Task: estimate the ML-HSE06 result for a nitrogen antisite on the gallium site in GaAl3N4 in Pm (remark: further charges may be stable).
Answer: transition level above valence band (0/-1) 2.62 eV

Q: What does ML-r²SCAN give for Fe3Ta on an a-HfO2 substrate (remark: a learned potential made the glass; this method failed a lab check)?
A: The effective work function is 3.95 eV.

Q: What does ML-r²SCAN give for the (11-23) face of VFe in R-3m?
A: The surface energy is 2.69 J/m2.

Task: estimate the ML-r²SCAN result for Mg3Zr2ZnGaPd in P-6.
Answer: plasma frequency 3.03 eV